Estimates from a network trained on simulations for real and hypothetical materials (not calculations)

We ran ML-HSE06, of the electrons alone, at long wavelengths on Sn<sub>2</sub>Mo<sub>3</sub>O<sub>8</sub> (space group No. 186) and found that its n is 2.41. When Gd<sub>2</sub>H<sub>4</sub>S (space group No. 166) is calculated with ML-r2SCAN and r2SCAN+rVV10, the n is 2.66. When Hf<sub>2</sub>(CN<sub>2</sub>)F<sub>6</sub> (space group No. 65) is calculated with ML-r2SCANh, of the electrons alone, at long wavelengths, the n is 1.597. We ran ML-r2SCAN and r2SCAN+rVV10 on DyMg<sub>3</sub>Bi<sub>3</sub> (space group No. 148) and found that its n is 3.67. When KMnAs<sub>3</sub>S<sub>6</sub> (space group No. 159) is calculated with ML-hybrid DFT (HSE06), the n is 2.31. We ran ML-hybrid DFT (HSE06) on Mg<sub>3</sub>Zn<sub>3</sub>CdGa<sub>2</sub>Ag<sub>2</sub>Se<sub>11</sub> (space group No. 160) and found that its n is 2.44. When S<sub>2</sub>Mo<sub>3</sub>O<sub>8</sub> (space group No. 186) is calculated with ML-HSE06, of the electrons alone, at long wavelengths, the n is 2.21. We ran ML-hybrid DFT (HSE06) on LiGdSi<sub>2</sub>O<sub>6</sub> (space group No. 15) and found that its n is 1.67. When Sc3InF12 (space group P-3c1) is calculated with ML-DFT (r2SCAN), the n is 1.520. We ran ML-r2SCAN and r2SCAN+rVV10 on Bi<sub>3</sub>LaSe<sub>6</sub> (space group No. 11) and found that its n is 3.43. We ran ML-DFT (r2SCAN) on NaGeIrH<sub>6</sub> (space group No. 216) and found that its n is 2.31. When Tl2ReF6 (space group P-3m1) is calculated with ML-hybrid DFT (HSE06), the n is 1.71. When MgTiSb2O8 (space group Cmm2) is calculated with ML-hybrid DFT (HSE06), the n is 2.03. When Al4SiO8 (space group C2/m) is calculated with ML-DFT (r2SCAN), the n is 1.70. When BaCdS<sub>2</sub> (space group No. 63) is calculated with ML-hybrid DFT (HSE06), the n is 2.27. When Sc<sub>2</sub>Mg<sub>2</sub>FeSi<sub>2</sub>O<sub>10</sub> (space group No. 14) is calculated with ML-r2SCAN+U and HSE06, the n is 1.81.